Estimates, from a fitted model

Columns: ML-estimated volume per atom [Å³]; ML-estimated highest zone-centre phonon frequency [meV]; ML-estimated incompressibility [gigapascals]; ML-estimated melting point [K]
Fe4DyH2 = 11.39, 110, 121, 1400
Ag2N9P3O9I2 = 16.82, 240, 18.7, 530
VSeBr3F6 = 20.7, 91, 11.0, 340
MnIrSi = 14.01, 53, 169, 1700
H0.96In0.58Pt1.42O4 = 10.43, 170, 155, 1200
Tl3GaHBr5 = 30.2, 98, 17.1, 490
Tl2Rb6Sb3 = 42.5, 19, 14.8, 830
TeO1.8N0.2 = 15.20, 120, 44.8, 890
Ba2.99Sr0.01N0.94O0.04Bi = 33.8, 49, 31.0, 1300
HoNiP = 16.59, 38, 123, 1900
NbEuSr2O6 = 14.32, 95, 132, 2400
Sr2CuSe0.41W0.59O6 = 12.49, 110, 124, 1700
KDySe2 = 28.7, 23, 39.9, 1700
Ce2B5H7N4 = 9.91, 370, 56, 1100
Ga4LaGd3O12 = 11.92, 87, 175, 1900
Sn3Co2 = 18.02, 32, 114, 1100
MgCo4Ni = 12.32, 41, 142, 1500
AgKB2 = 20.3, 170, 34.2, 1100
H2PbN4S4O4 = 14.77, 310, 18.1, 520
Tb2SnSiNi2 = 18.69, 37, 103, 1600
Tb2Ge4CuSe12 = 24.8, 37, 41.3, 1100
NbLi2Cl2 = 16.67, 52, 44.7, 1000
AuAgN4O12 = 13.52, 200, 17.5, 420
Tm2PbSe2O8 = 14.93, 99, 71, 1400
K2As5Re3Pb2C2 = 23.0, 97, 41.1, 1200
Tm0.9Pr0.1 = 30.3, 17, 44.3, 1600
MnTe2S5F = 24.2, 61, 21.3, 630
Cu3Al7IO13 = 10.41, 100, 172, 1800
Cu2ZnGeO4 = 12.10, 93, 100, 1300
Sr4Tl2Cu2HgO10 = 14.73, 78, 106, 1400
Cs2Tc3H3C3S4O6 = 18.20, 310, 18.3, 750
AsH9C3BF3 = 10.40, 370, 9.5, 300